Surrogate-model predictions

With surrogate HSE06, we obtain for Sc on Hf's site next to W on Hf's site in HfO2 (Pca21) a binding energy (positive if they attract) (Fermi level at the host's own trapped hole's level) of -0.02 eV.
With estimated HSE06, we obtain for an interstitial Fe atom with one Mg atom in place of a host Si atom as its nearest neighbour in α-quartz SiO2 (P3221) a pair binding energy for a Fermi level at mid-gap of 3.06 eV.
Calculations on a hydrogen atom at an interstitial site beside oxygen substituting for zirconium in HfZrO4 (Pc) (an ordered alloy) with ML-estimated HSE06 yield a charge-conserving binding energy for O_Zr(0) + H_i(+1) → O_Zr–H_i(+1) of 0.93 eV.
With surrogate HSE06, we obtain for Sb on Al's site next to Zr on Al's site in α-Al2O3 a binding energy (positive if they attract) (between neutral defects) of 1.06 eV.
With estimated HSE06, we obtain for an interstitial Li atom with P occupying one O site as its nearest neighbour in β-Ga2O3 a neutral binding energy of 2.14 eV.
Calculations on C at an O site next to interstitial O in baddeleyite (ZrO2) with estimated HSE06 yield a complex binding energy, C_O(+4) + O_i(0) → C_O–O_i(+4) of 4.41 eV.
Calculations on Bi on Si's site next to H on Si's site in diamond cubic Si (Fd-3m) with estimated HSE06 yield a binding energy evaluated at the valence band's top of 1.08 eV.
With ML-HSE06, we obtain for Bi substituting for Ge directly beside one O atom in an interstitial position in germanium a binding energy for E_F pinned at mid-gap of 0.01 eV.
Calculations on an interstitial C atom and a vacancy left by a missing N atom side by side in wurtzite GaN with ML-predicted HSE06 yield a binding energy (positive if they attract) (v_N(0) + C_i(-1) → v_N–C_i(-1)) of 2.94 eV.
With ML-HSE06, we obtain for the B-on-Zn substitution in the first coordination shell of the Ba-on-Zn substitution in wurtzite ZnO an equilibrium binding energy at the conduction band's bottom of 0.53 eV.
Calculations on the Cl-on-C substitution in the first coordination shell of a single Cl atom replacing C in 4H-SiC with estimated HSE06 yield a neutral binding energy of 1.17 eV.
With ML-predicted HSE06, we obtain for Cl on O's site next to interstitial H in MgO (Fm-3m) a binding energy with pair and constituents neutral of 3.16 eV.
Calculations on Sr on the Ga sublattice adjacent to the O-on-P substitution in zinc-blende GaP with ML-HSE06 yield a charge-neutral pair binding energy of 3.01 eV.
Calculations on the Ca_Ga substitutional defect and a single H interstitial side by side in CuAu-type InGaAs2 (an ordered alloy) with ML-estimated HSE06 yield a binding energy (positive if they attract) (Ca_Ga(-1) + H_i(+1) → Ca_Ga–H_i(0)) of 0.66 eV.
With estimated HSE06, we obtain for one Mg atom in place of a host Si atom directly beside one Fe atom in an interstitial position in β-Si3N4 a binding energy at E_F = the conduction band's bottom of -0.44 eV.
Calculations on Al on C's site next to interstitial Cl in C (Fd-3m) with estimated HSE06 yield a fixed-charge binding energy for Al_C(0) + Cl_i(+1) → Al_C–Cl_i(+1) of 1.77 eV.